Estimated by a model fitted to DFT

{"compound": "monoclinic ZrO2", "space_group": "P21/c", "system": "Ge on Zr's site next to interstitial N", "method": "estimated HSE", "remark": "shallow levels aren't counted", "(+3/+2) thermodynamic transition level below the conduction band edge [eV]": 3.85}